Estimates, from a fitted model

For each compound: ML-estimated room-temperature thermal conductivity [W/(m K)]; ML-estimated hardness [gigapascals]; ML-estimated compression modulus [gigapascals]
Mg2Ge0.18Si0.82 (space group Fm-3m): 4.12 5.3 55
BeP2Si: 65 13 105
Y0.005Ba1.995Nb2O7 (space group Cmc21): 1.17 6.0 93
Ba2YCd6Sb7O27: 2.08 7.0 156
VGeTe3: 1.47 2.0 36.5
Ni3Sb4Ru3: 15.6 5.8 152
LiNaSe: 2.86 1.0 31.5
PdBiSBr2: 0.70 1.1 31.2